Estimates, from a fitted model

# ML-estimated total thermal conductivity [W/(m K)]; ML-estimated elastic modulus [GPa]; ML-estimated bulk modulus [gigapascals]; ML-estimated Debye temperature [K]
GdKS₈W₂: 1.50 31.9 30.0 193
FeGeS3: 3.09 60 39.4 277
Li₀.₄₃GaAg₀.₅₇Se₂: 1.05 49.9 48.2 224
TbTi2BrO2: 2.61 113 76 325
GeNb₄Te₄: 1.21 83 56 228
Cd₇Ge₄K₄Se₁₇: 0.66 30.8 23.5 171
Sr2ZnP2: 2.09 77 52 314
BiNTa: 11.1 115 94 212